Estimates for ideal, clean interfaces

| crystal | method | remark | work of interfacial separation [J/m²] |
|---|---|---|---|
| TiAlN2(001) (P4/mmm) [rock salt (100)] on a TiAl3(112) (I4/mmm) substrate | estimated r²SCAN+rVV10 | - | 2.2 |
| I-43d Y2C3(100) on P-4m2 AlGaAs2(001) [zincblende (100)] | estimated r²SCAN+rVV10 | this method failed a lab check: work of separation | 2.1 |
| Fm-3m Pt(111) on Pnma Pd3B(110) | estimated r²SCAN+rVV10 | - | 3.6 |
| ZrRh3(111) (Pm-3m) on a HoAuSn(110) (F-43m) substrate | estimated r²SCAN+rVV10 | this method failed a lab check: work of separation | 3.2 |
| Fd-3m PrPt2(110) on F-43m ZnS(110) | estimated r²SCAN+rVV10 | this method failed a lab check: work of separation | 1.6 |
| TaAs2(20-1) (C2/m) on a NbN(10-11) (P-6m2) substrate | estimated r²SCAN+rVV10 | - | 3.4 |
| Ag2F(01-11) (P-3m1) on a TiCoSb(110) (F-43m) substrate | estimated r²SCAN+rVV10 | this method failed a lab check: work of separation | 1.9 |
| YH2(111) (Fm-3m) on a Ca3GeO(011) (Imma) substrate | estimated r²SCAN+rVV10 | this method failed a lab check: work of separation | 1.5 |
| ThOSe(001) (P4/nmm) on a CuInO2(11-20) (R-3m) substrate | estimated r²SCAN+rVV10 | - | 0.6 |
| IrGe4(0001) (P3121) on a Pd7Se2(100) (P21/c) substrate | estimated r²SCAN+rVV10 | - | 2.8 |
| Ta2Ni(101) (I4/mcm) on an YSi2(103) (I41/amd) substrate | estimated r²SCAN+rVV10 | - | 4.1 |
| Yb(111) (Fm-3m) on a SrPo(100) (Fm-3m) substrate | estimated r²SCAN+rVV10 | this method failed a lab check: work of separation | 0.8 |
| W5Si3(110) (I4/mcm) on a CaMoO4(112) (I41/a) substrate | estimated r²SCAN+rVV10 | this method failed a lab check: work of separation | 1.3 |
| I4/mmm Gd2BiO2(103) on R-3m KYS2(10-14) | estimated r²SCAN+rVV10 | this method failed a lab check: work of separation | 1 |
| Fm-3m Pt(111) on Pnma Sr3SiO(010) | estimated r²SCAN+rVV10 | this method failed a lab check: work of separation | 2.1 |
| WC(11-20) (P-6m2) on a SnSe(100) (Pnma) substrate | estimated r²SCAN+rVV10 | this method failed a lab check: work of separation | 1.6 |